Machine-learning estimates, not calculations

ML-estimated HSE06 gives a titanium substitutional on silicon paired with a vanadium substitutional on silicon in 4H-carborundum a complex binding energy (energy released on pairing) for Fermi level at the conduction band minimum of 0.06 eV. ML-HSE06 predicts that the F_i-H_i complex in wurtzite ZnO has a binding energy in the neutral charge state of 3.02 eV. ML-estimated HSE06 gives substitutional Li on the In sublattice paired with interstitial H in CuAu-I ordered InGaAs2 (space group P-4m2) (an ordered alloy) a binding energy for E_F pinned at mid-gap of 1.14 eV. ML-predicted HSE06 predicts that a complex of substitutional N on the Ge sublattice and Sr replacing a Si atom in zinc-blende SiGe (space group F-43m) (an ordered alloy) has a Fermi-level-dependent binding energy at mid-gap of 2.23 eV. ML-HSE06 predicts that Cu on Zr's site next to P on O's site in ZrSiO4 (space group I41/amd) has a complex binding energy, Cu_Zr(-1) + P_O(+5) → Cu_Zr–P_O(+4) of 4.54 eV. ML-estimated HSE06 gives chlorine at an oxygen site beside carbon on the oxygen site in bixbyite In2O3 a binding energy of the complex formed via C_O(+2) + Cl_O(+1) + 3 e⁻ → C_O–Cl_O(0) of 0.11 eV. ML-predicted HSE06 gives the nearest-neighbour pair of a single K interstitial and an interstitial Cu atom in monoclinic HfO2 a binding energy (positive if they attract) (Cu_i(-1) + K_i(-1) → Cu_i–K_i(-2)) of 0.31 eV. ML-predicted HSE06 predicts that the 1NN complex of the Ca-on-La substitution with Sc at a site normally held by La in hexagonal La2O3 has a complex binding energy, Ca_La(0) + Sc_La(0) → Ca_La–Sc_La(0) of 0.3 eV. surrogate HSE06 predicts that the Ag_Si-Ga_Si pair in diamond cubic Si (space group Fd-3m) has a binding energy evaluated at the conduction band's bottom of 0.29 eV. estimated HSE06 predicts that the first-neighbour pair formed by Ga on the B sublattice and a single Ba atom replacing B in zinc-blende BAs has a fixed-charge binding energy for Ba_B(0) + Ga_B(0) → Ba_B–Ga_B(0) of 0.15 eV. surrogate HSE06 predicts that a complex of C on the O site and a Na interstitial in monoclinic ZrO2 has an energy lowering upon pairing, C_O(-2) + Na_i(+1) → C_O–Na_i(-1) of 0.68 eV. surrogate HSE06 predicts that S occupying one O site adjacent to Te occupying one O site in quartz-type GeO2 has a fixed-charge binding energy for S_O(+1) + Te_O(+1) → S_O–Te_O(+2) of 1.34 eV. ML-predicted HSE06 predicts that substitutional Al on the W site next to an interstitial F atom in bulk 2H-WSe2 has a binding energy with the Fermi level at the valence band's top of 0.58 eV. estimated HSE06 predicts that Ni at an interstitial site and O substituting for F side by side in fluorite CaF2 has a stabilization energy of the pair in O_F(0) + Ni_i(+1) → O_F–Ni_i(+1) of 1.55 eV. ML-HSE06 gives the 1NN complex of the Zr_Mo substitutional defect with Sn on the Mo sublattice in 2H-MoS2 (space group P63/mmc) an energy lowering upon pairing, Sn_Mo(-1) + Zr_Mo(-2) → Sn_Mo–Zr_Mo(-3) of -0.69 eV. estimated HSE06 predicts that the C_N-Hf_Ga pair in wurtzite GaN has an equilibrium binding energy at the conduction band's bottom of 0.5 eV. surrogate HSE06 gives the nearest-neighbour pair of one La atom in place of a host Al atom and one Sn atom in place of a host Al atom in wurtzite AlN a pair binding energy (La_Al(+1) + Sn_Al(+1) → La_Al–Sn_Al(+2)) of -0.3 eV. ML-HSE06 gives the V_Al-Co_i complex in θ-Al2O3 an energy gain upon v_Al(0) + Co_i(+2) → v_Al–Co_i(+2) of 2.11 eV. ML-estimated HSE06 predicts that a Na atom occupying a Ga site paired with interstitial Li in beta-Ga2O3 has an energy lowering upon pairing, Na_Ga(-1) + Li_i(+1) → Na_Ga–Li_i(0) of 0.89 eV. estimated HSE06 gives In occupying one Ga site with Si occupying one Ga site as its nearest neighbour in cubic GaAs a binding energy when E_F lies at mid-gap of 0.02 eV. ML-predicted HSE06 predicts that a complex of N replacing an O atom and Na in place of one Ce atom in ceria (CeO2) (space group Fm-3m) has an energy gain upon N_O(+4) + Na_Ce(-2) → N_O–Na_Ce(+2) of 3.3 eV. ML-estimated HSE06 gives a single H interstitial and interstitial Fe on neighbouring sites in rutile TiO2 (space group P42/mnm) an energy lowering upon pairing, Fe_i(0) + H_i(+1) → Fe_i–H_i(+1) of 0.2 eV. estimated HSE06 predicts that a nearest-neighbor pair of a V_As vacancy and a vacancy on the As site in zinc-blende AlAs (space group F-43m) has a stabilization energy of the pair in v_As(-1) + v_As(+1) → v_As–v_As(0) of 1.15 eV. ML-predicted HSE06 predicts that an empty Si lattice site as a nearest neighbour of a single Al atom replacing Si in α-quartz SiO2 has a neutral binding energy of 1.82 eV.